## LiTaO<sub>3</sub> (11−20) with a V (110) overlayer
ML-r²SCAN+rVV10 with HSE06 band edges results
electron barrier: 0.9 eV

## Re(0001) on KTaO3(110) (cubic perovskite structure)
ML-r²SCAN+rVV10 with HSE06 band edges results
electron barrier: -0.2 eV

## LaOCl (001) with a CuPd (110) overlayer
ML-r²SCAN+rVV10 with HSE06 band edges results
electron barrier: 2.0 eV

## ZrSiO<sub>4</sub> (101) with a CuPd (110) overlayer
ML-r²SCAN+rVV10 with HSE06 band edges results
electron barrier: 3.4 eV

## YVO<sub>4</sub> (100) with a Sb (0001) overlayer
ML-r²SCAN+rVV10 with HSE06 band edges results
electron barrier: 0.4 eV

## α-silicon nitride-structured Si<sub>3</sub>N<sub>4</sub> (10−10) with a Cr (110) overlayer
ML-r²SCAN+rVV10 with HSE06 band edges results
electron barrier: 3.6 eV

## Pb(111) on CaF2(110) (fluorite structure)
ML-r²SCAN+rVV10 with HSE06 band edges results
electron barrier: 4.3 eV

## LiCl (110) with an Ir (111) overlayer
ML-r²SCAN+rVV10 with HSE06 band edges results
electron barrier: 4.4 eV

## CaWO<sub>4</sub> (001) with a Co (0001) overlayer
ML-r²SCAN+rVV10 with HSE06 band edges results
electron barrier: 1.4 eV

## Li-terminated LiAlO<sub>2</sub> (101) with an Ag (001) overlayer
ML-r²SCAN+rVV10 with HSE06 band edges results
electron barrier: 2.9 eV

## LaPO<sub>4</sub> (001) with a Sn (100) overlayer
ML-r²SCAN+rVV10 with HSE06 band edges results
electron barrier: 3.2 eV

## Fe(110) on ZrO2(100) (polar orthorhombic hafnia structure)
ML-r²SCAN+rVV10 with HSE06 band edges results
electron barrier: 1.4 eV

## LaPO<sub>4</sub> (001) with a Mo (110) overlayer
ML-r²SCAN+rVV10 with HSE06 band edges results
electron barrier: 2.8 eV

## CuAu(101) on Ga2O3(100) (β-gallia structure)
ML-r²SCAN+rVV10 with HSE06 band edges results
electron barrier: 0.8 eV

## HfGeO<sub>4</sub> (001) with a Ti (0001) overlayer
ML-r²SCAN+rVV10 with HSE06 band edges results
electron barrier: 1.7 eV

## zinc blende-structured SiC (110) with an Y (0001) overlayer
ML-r²SCAN+rVV10 with HSE06 band edges results
electron barrier: 0.7 eV

## SrMoO<sub>4</sub> (001) with a TiAl (101) overlayer
ML-r²SCAN+rVV10 with HSE06 band edges results
electron barrier: 0.6 eV

## diamond-structured C (001) with a Pt (001) overlayer
ML-r²SCAN+rVV10 with HSE06 band edges results
electron barrier: 4.5 eV

## LiGaO<sub>2</sub> (100) with a Cu (001) overlayer
ML-r²SCAN+rVV10 with HSE06 band edges results
electron barrier: 1.8 eV

## BaO-terminated BaZrO<sub>3</sub> (001) with a Mo (110) overlayer
ML-r²SCAN+rVV10 with HSE06 band edges results
electron barrier: 1.0 eV

## LiYF<sub>4</sub> (101) with an Os (0001) overlayer
ML-r²SCAN+rVV10 with HSE06 band edges results
electron barrier: 4.5 eV

## Sc<sub>2</sub>O<sub>3</sub> (110) with a Cu<sub>3</sub>Au (111) overlayer
ML-r²SCAN+rVV10 with HSE06 band edges results
electron barrier: 2.5 eV

## Fe(110) on BaF2(111) (fluorite structure)
ML-r²SCAN+rVV10 with HSE06 band edges results
electron barrier: 2.9 eV

## ZrSiO<sub>4</sub> (100) with an Os (0001) overlayer
ML-r²SCAN+rVV10 with HSE06 band edges results
electron barrier: 2.4 eV

## Re(0001) on Ga2O3(01−12) (corundum structure)
ML-r²SCAN+rVV10 with HSE06 band edges results
electron barrier: 1.3 eV

## Sn(100) on Sr-ended SrHfO3(010) (orthorhombic perovskite structure)
ML-r²SCAN+rVV10 with HSE06 band edges results
electron barrier: 2.2 eV

## KMgF<sub>3</sub> (110) with an Au (001) overlayer
ML-r²SCAN+rVV10 with HSE06 band edges results
electron barrier: 4.2 eV

## MgTiO<sub>3</sub> (10−14) with an Ir (001) overlayer
ML-r²SCAN+rVV10 with HSE06 band edges results
electron barrier: 1.7 eV

## MoO<sub>3</sub> (100) with a Ti (0001) overlayer
ML-r²SCAN+rVV10 with HSE06 band edges results
electron barrier: 0.5 eV

## MgCO<sub>3</sub> (10−14) with a Rh (001) overlayer
ML-r²SCAN+rVV10 with HSE06 band edges results
electron barrier: 3.0 eV

## Pt(001) on LiCl(001) (rock salt structure)
ML-r²SCAN+rVV10 with HSE06 band edges results
electron barrier: 4.5 eV

## baddeleyite-structured HfO<sub>2</sub> (−111) with a Pd (111) overlayer
ML-r²SCAN+rVV10 with HSE06 band edges results
electron barrier: 2.6 eV